compound & symmetry & system & method & result \\
\hline
BaAl2ThO6 & P4/nbm & (111) surface & ML-DFT (r2SCAN) & surface formation energy 1.36 J/m² \\
LiBaSb & P6$_{3}$/mmc, hexagonal & - & ML-hybrid DFT (HSE06) & predicted bandgap energy 1.25 eV \\